Crystal & Space group & Case & Functional & Remark & Result \\
\hline
ErNiGa & P-62m & (11-21) face & ML-RPBE & - & adsorption energy of C by RPBE 2.38 eV \\
Ta2Al6Ge3Bi & P-3 & (01-12) face & ML-r2SCAN & - & surface energy 0.94 J/m2 \\
H8C9SN6O7 & P-1 & (10-1) face & ML-r2SCAN & - & surface energy 0.10 J/m2 \\
Li8Cd2As2Se3 & R-3m & V(Se)⁰, Se-rich & ML-r2SCAN+rVV10 & - & defect formation energy 4.98 eV \\
a-BeHfO3/AlGaAs2 heterojunction & - & - & ML-r2SCAN with hybrid band edges & a learned potential made the glass; this method failed a lab check & electron barrier 1.73 eV \\
ZnP2 & C2/c & interstitial Zn (Zn(i)) diffusion, ion charge: 2, path: the easiest & ML-HSE06 on a learned potential's paths & - & migration barrier 0.45 eV \\
PdAg2 & R3m & - & ML-r2SCAN+rVV10 & - & bulk modulus 137 GPa \\
FeCr(BO3)2 & R-3 & - & ML-r2SCAN+U & - & energy of formation -2.37 eV/atom \\
Zr3V & Cmcm & (310) face & ML-r2SCAN & - & surface energy 1.76 J/m2 \\
MgIn2O4 & Fd-3m & - & ML-r2SCAN & - & static permittivity 9.0 \\
melt-quenched amorphous Al-La-O-N (cation ratio Al:La = 84:16, N/(N+O) = 0.15) & - & - & ML-r2SCAN+rVV10 & a learned potential made the glass & formation energy -3.01 eV/atom \\
K2NaAc3P6Se18 & P-4 & - & ML-r2SCAN & - & hole mass 2.40 m_e \\